Machine-learning estimates, not calculations

{"formula": "wurtzite AlN", "sg": "P63mc, hexagonal", "case": "nearest-neighbor As_N–As_N pair", "xc": "surrogate DFT-HSE06", "pair binding energy for As_N^0 + As_N^0 -> (As_N–As_N)^0 (positive if bound) [eV]": 0.03}
{"formula": "monoclinic HfO2", "sg": "P21/c, monoclinic", "case": "nearest-neighbor Te_O–O_i pair", "xc": "ML-estimated DFT-HSE06", "pair binding energy for Te_O^+2 + O_i^0 -> (Te_O–O_i)^+2 (positive if bound) [eV]": 3.03}
{"formula": "rutile TiO2", "sg": "P42/mnm, tetragonal", "case": "nearest-neighbor La_Ti–H_i pair", "xc": "ML-DFT-HSE06", "pair binding energy for La_Ti^-1 + H_i^0 -> (La_Ti–H_i)^-1 (positive if bound) [eV]": 0.03}
{"formula": "sinoite (Si2N2O)", "case": "nearest-neighbor C_N–Li_Si pair", "xc": "ML-estimated DFT-HSE06", "pair binding energy for neutral defects (positive if bound) [eV]": 1.72}
{"formula": "diamond cubic Si", "sg": "Fd-3m, cubic", "case": "complex formed by an oxygen interstitial and a vanadium interstitial", "xc": "ML-predicted DFT-HSE06", "pair binding energy for O_i^0 + vanadium_i^+1 -> (O_i–vanadium_i)^+1 (positive if bound) [eV]": 0.79}
{"formula": "zinc-blende AlAs", "sg": "F-43m, cubic", "case": "nearest-neighbor La_Al–Mg_Al pair", "xc": "ML-DFT-HSE06", "pair binding energy for Fermi energy at mid-gap (positive if bound) [eV]": 0.01}
{"formula": "4H-SiC", "sg": "P63mc, hexagonal", "case": "nearest-neighbor Al_C–O_i pair", "xc": "ML-estimated DFT-HSE06", "pair binding energy for Fermi energy at mid-gap (positive if bound) [eV]": 1.1}
{"formula": "indium gallium zinc oxide InGaZnO4", "sg": "P2/m, monoclinic", "case": "nearest-neighbor V_Ga–Cr_i pair, ordered arrangement of the alloy atoms", "xc": "estimated DFT-HSE06", "pair binding energy for V_Ga^0 + Cr_i^+3 -> (V_Ga–Cr_i)^+3 (positive if bound) [eV]": 3.25}
{"formula": "hafnium zirconium oxide HfZrO4", "sg": "Pc, monoclinic", "case": "nearest-neighbor P_O–W_Zr pair, ordered arrangement of the alloy atoms", "xc": "ML-DFT-HSE06", "pair binding energy for Fermi energy at mid-gap (positive if bound) [eV]": 1.69}
{"formula": "α-Al2O3", "sg": "R-3c", "case": "Be on Al's site next to C on Al's site", "xc": "ML-predicted DFT-HSE06", "pair binding energy for Fermi energy at mid-gap (positive if bound) [eV]": 1.01}
{"formula": "wurtzite GaN", "sg": "P63mc", "case": "Si on Ga's site next to interstitial Fe", "xc": "ML-estimated DFT-HSE06", "pair binding energy for Si_Ga^+1 + Fe_i^+2 -> (Si_Ga–Fe_i)^+3 (positive if bound) [eV]": -1}
{"formula": "antiferrodistortive SrTiO3", "case": "nearest-neighbor Cu_Ti–Na_Sr pair", "xc": "ML-DFT-HSE06", "pair binding energy for Cu_Ti^-1 + Na_Sr^-1 -> (Cu_Ti–Na_Sr)^-2 (positive if bound) [eV]": 0.02}
{"formula": "monoclinic Ga2O3", "case": "nearest-neighbor Cd_Ga–Sb_Ga pair", "xc": "surrogate DFT-HSE06", "pair binding energy for neutral defects (positive if bound) [eV]": 2.87}
{"formula": "rock-salt MgO", "case": "nearest-neighbor V_O–Ni_i pair", "xc": "surrogate DFT-HSE06", "pair binding energy for Fermi energy at the conduction band edge (positive if bound) [eV]": 1.02}
{"formula": "cubic Y2O3", "sg": "Ia-3", "case": "Cl on O's site next to Li on Y's site", "xc": "surrogate DFT-HSE06", "pair binding energy for Cl_O^0 + Li_Y^-2 -> (Cl_O–Li_Y)^-2 (positive if bound) [eV]": 1.3}
{"formula": "diamond-cubic Ge", "sg": "Fd-3m", "case": "P on Ge's site next to S on Ge's site", "xc": "estimated DFT-HSE06", "pair binding energy for neutral defects (positive if bound) [eV]": 0.92}